Estimates, from a fitted model

For each compound: ML-estimated static dielectric constant ε_s; ML-estimated atomic volume [Å³ per atom]; ML-estimated formation enthalpy [eV per atom]; ML-estimated band-gap energy [eV]
Pb₂La₂SiO₉ 17.2 14.02 -2.5 2.73
Ga₃Gd₃Yb₄O₁₅ 14.8 13.15 -3.4 4.10
Sc₃I₂F₁₉ 6.2 15.45 -2.9 5.51
TiPtO4 25.4 10.70 -1.9 1.88
Ga₀.₅₅Cu₀.₄₅Cl 7.7 22.8 -1.0 3.01
CoTiY₂O₆ 21.9 11.48 -3.2 1.91
Sr₃InBi₃O₉ 25.1 16.56 -2.1 2.89
Sr2ZnSi2Se7 9.6 26.4 -1.3 3.07
Ag₃SeI 17.4 24.2 -0.19 0.74
Li₄S₂O₇ 5.5 11.51 -2.1 8.04
Ba₂TbAsLa₀.₀₁₇₈Fe₀.₀₀₀₂O₆.₀₃₆ 18.0 14.58 -3.0 4.48
Zn₀.₉₄Cu₀.₀₆Te 10.6 27.9 -0.56 1.98
Sr3Fe6Ge2O16 (P-1) 15.3 12.65 -2.2 2.25
NbGdSr₂O₆ 31.6 14.25 -3.4 3.98
BaO₆ 8.6 15.70 -0.8 1.82
monoclinic ZnTb₂TiO₆ (P2₁/c, No. 14) 26.5 11.64 -3.3 3.44
K11GdMn2Br18 6.2 33.9 -1.9 4.37
MgSeO₄ 7.0 12.03 -1.7 5.28
Ca3LaTa3O12 (R-3m) 30.1 13.14 -3.4 4.56
DyCs₂Br₅ 7.1 39.0 -2.2 5.17
B0.98O0.02 9.4 7.52 -0.17 1.79
PdMgY₂O₆ 15.3 11.41 -2.8 2.13
Na4.7K0.3InO4 8.6 15.10 -1.6 3.24
CuAlSiO₅H 7.1 9.94 -2.4 3.68
Mn2HgB2As2O11 9.6 11.73 -1.9 3.08
YNdO₃ 21.9 14.72 -3.8 5.39
KMgVO4 7.2 15.10 -2.7 3.56
PrP₂H₂VO₆ 8.2 12.35 -2.4 2.20
TiTa₂S₇ 47.4 20.7 -1.2 0.48
MgCuS₂ 10.0 19.04 -0.9 1.49
Cd₃O₇Yb₂ 16.6 13.44 -2.3 3.16
trigonal V₂ScK₃Se₈ (P3̄m1, No. 164) 12.5 28.3 -1.2 1.08